Crystal	Space group	System	Functional	Remark	Result
In2TlZr6B3	P6_3/mmc	-	ML-r2SCAN	-	B_0 112 GPa
a-Ti63Nb24P13	-	-	ML-r2SCAN	a learned potential made the glass	gravimetric density 5.62 g cm⁻³
ordered Cs2Ag2CuGaSe2.5S1.5	C2	(31-2)-oriented surface	ML-r2SCAN	-	E_surf 0.25 J/m2
Tl5Be2PaMgSe8	P-1	(01-1)-oriented surface	ML-r2SCAN	-	E_vac − E_VBM 5.06 eV
MgBO3	P-1	-	ML-r2SCAN+U	-	modulus of elasticity in shear 54 GPa
Ta3B4 on O-terminated diamond (001)	-	-	ML-r2SCAN with HSE06 band edges	this method failed a lab check	electron Schottky barrier 3.72 eV
Ta2Pb2O7	Ima2	-	ML-r2SCAN+rVV10	-	hole effective mass 2.16 m_0
AlAs/InP on InAs(001)	-	-	ML-HSE06 + spin-orbit coupling	this method failed a lab check	valence-band edge of AlAs above that of InP 0.08 eV